Neural-network predictions (not simulated directly).

amorphous Fe47Si24Y17Al12 oxide
functional: ML-r2SCAN with HSE06's shift
remark: a learned potential made the glass; this method failed a lab check
estimated Tauc gap: 4.38 eV

As in R-3m, no. 166, W at infinite dilution
functional: ML-r2SCAN+rVV10
heat of solution from its element: 2.35 eV

monolayer SnS supported on Ni (111)
functional: ML-r2SCAN+rVV10 with HSE06 band edges
remark: this method failed a lab check
electron barrier: 0.77 eV

GaBa3N3 in P21/c, no. 14, temperature: 300
functional: ML-r2SCAN
mean lattice thermal conductivity with one isotope of each element at 300 K by the Boltzmann equation in r2SCAN: 1.15 W/(m K)

orthorhombic Gd3GaO6 (110) with a cubic Fe (100) overlayer
functional: ML-r2SCAN+rVV10 with HSE06 band edges
remark: this method failed a lab check; 4f levels left out
electron barrier: 1.64 eV

Ni4Mo2Sc3 (023) surface in P-1, no. 2
functional: ML-r2SCAN
surface energy: 2.08 J/m²

HfTe7Se8O32 in P1
functional: ML-r2SCAN
hole mass: 5.3 m_e

AuIn2 on AlN(000-1)
functional: ML-r2SCAN with HSE06 band edges
remark: this method failed a lab check
electron barrier: 3.39 eV

melt-quenched amorphous 65BaO·35SiO2
functional: ML-r2SCAN+rVV10
remark: a learned potential made the glass
Young's modulus: 47.7 GPa

a-Co82Al6B12
functional: ML-r2SCAN
remark: a learned potential made the glass; the modulus is about 15% above a fully relaxed glass's
Young's modulus: 161 GPa

SnPt2Y in P63/mmc, no. 194
functional: ML-PBEsol with spin–orbit coupling
resistivity at 300 K: 19.5 μΩ cm

rhombohedral PtCoO2 (01-12) on a rhombohedral Bi2Se3 (0001) substrate
functional: ML-r2SCAN+rVV10
remark: this method failed a lab check
work of separation: 0.59 J/m²